Sr7Fe6S14? ML-estimated thermal conductivity is 8 W/(m K).
-- ML-estimated thermal conductivity of CuPSe2 is 0.0235 W/(cm K)
For comparison, Al2GeO5 has an ML-estimated thermal conductivity λ of 0.089 W/(cm K).
Bear in mind that KSbTe2 has an ML-estimated thermal conductivity λ of 0.9 W/(m K).
Hint: Al2Fe [Fddd, no. 70] has an ML-estimated thermal conductivity k of 6.7 W/(m K).
What's the ML-estimated thermal conductivity of Ti5SiSb2? It's 1.99 W/m·K.
Property summary for Cs4Au3Br13: ML-estimated thermal conductivity, 0.347 W/(m K).
Yes — the room-temperature ML-estimated thermal conductivity k of KMn2GaS4 is 2.80 W m⁻¹ K⁻¹.
The accepted ML-estimated room-temperature thermal conductivity of Ba3Be6Re3As13 is 1.46 W/(m K).
# room-temperature ML-estimated total thermal conductivity for Sr2.92Fe0.08Al2Si3O12H0.28
value = '1.76 W/m·K'
Here, Ba4GdB3O10 has an ML-estimated room-temperature thermal conductivity of 0.88 W/m·K.
LiAgSe (room temperature) — ML-estimated heat conductivity: 4.11 W/(m K)